crystal  space group  functional  average phonon frequency [cm⁻¹]
B4SbAs3  P-43m  ML-r²SCAN+rVV10  412
AgCrZrS$_4$  P2/m  ML-r²SCAN  202
DyCu3Fe4O12  Im-3  ML-r²SCAN+U  362
Rb$_2$LaBiSe$_4$  P2/m  ML-r²SCAN+rVV10  99